Learned estimates of DFT results (not simulated directly):

With ML-r²SCAN+rVV10 with HSE06 band edges, we obtain for Rh(111) on In2O3(11−20) (corundum structure) an electron Schottky barrier of -0.15 eV.

With ML-r²SCAN+rVV10 with HSE06 band edges, we obtain for the Ag(111)/rock salt-type LiF(001) interface an electron Schottky barrier of 6.25 eV.

Calculations on the Pt(001)/Ti-terminated orthorhombic perovskite-type CaTiO3(010) interface with ML-r²SCAN+rVV10 with HSE06 band edges yield an electron Schottky barrier of 1.11 eV.

Calculations on the Nb(110)/scheelite-type SrMoO4(001) interface with ML-r²SCAN+rVV10 with HSE06 band edges yield an electron Schottky barrier of 0.68 eV.

Calculations on the Sr(111)/berlinite-type GaPO4(01−12) interface with ML-r²SCAN+rVV10 with HSE06 band edges yield an electron Schottky barrier of 1.67 eV.

Calculations on the Ni(001)/calcite-type CaCO3(10−14) interface with ML-r²SCAN+rVV10 with HSE06 band edges yield an electron Schottky barrier of 3.57 eV.

Calculations on the CuAu(101)/orthorhombic perovskite-type SrSnO3(001) interface with ML-r²SCAN+rVV10 with HSE06 band edges yield an electron Schottky barrier of 0.61 eV.

With ML-r²SCAN+rVV10 with HSE06 band edges, we obtain for the Ni(111)/scheelite-type BaWO4(101) interface an electron Schottky barrier of 2.50 eV.

Calculations on TiAl(101) on YVO4(100) (zircon structure) with ML-r²SCAN+rVV10 with HSE06 band edges yield an electron Schottky barrier of 0.28 eV.

Calculations on the Au(001)/monoclinic tungsten trioxide-type WO3(−101) interface with ML-r²SCAN+rVV10 with HSE06 band edges yield an electron Schottky barrier of 0.12 eV.

Calculations on Cu(111) on Si2N2O(010) (sinoite structure) with ML-r²SCAN+rVV10 with HSE06 band edges yield an electron Schottky barrier of 4.25 eV.

With ML-r²SCAN+rVV10 with HSE06 band edges, we obtain for the Ru(0001)/lithium niobate-type LiTaO3(10−10) interface an electron Schottky barrier of 1.59 eV.